Estimates, from a fitted model

# ML-estimated band gap [eV]; ML-estimated indentation hardness [HV]
In1.91Cu0.09Se2.85 = 1.47, 189
Cu3(SeI)2 = 1.33, 119
In0.8Ga0.2P = 1.62, 558
Tm2Sc2MoO8 = 1.72, 1124
Cu2Hg0.1Zn0.9GeSe2S2 = 1.67, 329
Eu2Mn2O7 = 1.84, 1358
SiNi2As4O14 [C2/c, monoclinic] = 4.06, 722
AlAs3O9 = 5.01, 731
Rb2S0.4Se0.6 = 2.36, 44.1
Sr0.8Zn0.2O = 4.40, 556
Lu0.9Tb0.1VO4 = 3.72, 755
PrLu0.97Tb0.03Se3 = 1.52, 247
Zn0.3Ga0.7P0.93Se0.07 = 2.20, 811
Tl0.98Rb0.02BiSe2 = 0.13, 69
Cs2PdN2 = 1.29, 199
GaS0.34Se0.66 = 2.25, 190
CdBrCl = 5.03, 41.1
CsSnBiS4 [P21/c, monoclinic] = 1.79, 97
Ce2CuO4 = 1.79, 768
Rb4HfS4 = 3.34, 94
NiSb4O2F14 = 3.78, 343
BaV0.06Ti0.94O3 = 3.08, 678
YI3O9 = 4.25, 322
CoS8Sn3Tl2 = 1.56, 138